Estimates for ideal, clean interfaces

Formula	Theory	Work per unit area to separate the interface into two free surfaces [J m⁻²]
Be(0001)/Ta2B(101) junction	estimated r²SCAN+rVV10	4.6
orthorhombic BiVO4(010)/RbI(100) junction	estimated r²SCAN+rVV10	0.5